Estimated by a model fitted to DFT

monoclinic HfO2 (P21/c), Ba on Hf's site next to Na on Hf's site; ML-estimated HSE06 (remark: shallow levels aren't counted); transition level above valence band (0/-1): 0.9 eV
InGaZnO4 (P2/m), N on O's site next to Sr on In's site, an ordered alloy; surrogate HSE06 (remark: shallow levels aren't counted); transition level above valence band (+3/-1): 1.52 eV